Machine-learning estimates, not calculations

1. tetragonal MoO2(101) on orthorhombic LaGaO3(110): surrogate r2SCAN+rVV10 (remark: this method failed a lab check: work of separation) work of separation 2.04 J/m²
2. stannite-type Cu2CdGeTe4(110) on cubic InAs(110): surrogate r2SCAN+rVV10 work of separation 0.73 J/m²
3. monoclinic Ta2Te3(20-1) on cubic HfB12(100): surrogate r2SCAN+rVV10 work of separation 0.6 J/m²
4. cubic Ge(110) on palmierite-type Ba3V2O8(0001): surrogate r2SCAN+rVV10 work of separation 0.29 J/m²
5. orthorhombic BaCeO3(010) on tetragonal Ba2CaWO6(110): surrogate r2SCAN+rVV10 work of separation 2.3 J/m²
6. cubic LaPt2(111) on face-centered cubic Pt(110): surrogate r2SCAN+rVV10 work of separation 4.64 J/m²
7. SiC(110) [F-43m] on rhombohedral NdAlO3(10-14): surrogate r2SCAN+rVV10 work of separation 3.11 J/m²
8. NaCl-type LaBi(100) on CrB-type TaB(111): surrogate r2SCAN+rVV10 work of separation 2.03 J/m²